{"formula": "VCo2Ga/GaN(0001) metal-semiconductor junction", "xc": "ML-r2SCAN with HSE06 band edges", "remark": "this method failed a lab check", "barrier height Φ_Bn [eV]": 0.75}
{"formula": "Y(0001) bonded to MgTiO3(0001) (ilmenite type)", "xc": "ML-r2SCAN+rVV10", "remark": "this method failed a lab check", "interfacial work of separation [J/m^2]": 2.59}
{"formula": "Tc2Al3Cu", "sg": "No. 99", "xc": "ML-r2SCAN, quasi-harmonic to first order", "mean linear thermal expansion coefficient at 300 K from r2SCAN [10⁻⁶/K]": 8.9}
{"formula": "Nb4Ga2BC", "sg": "P-4m2", "xc": "ML-r2SCAN, quasi-harmonic to first order", "mean linear thermal expansion coefficient at 300 K from r2SCAN [10⁻⁶/K]": 6.7}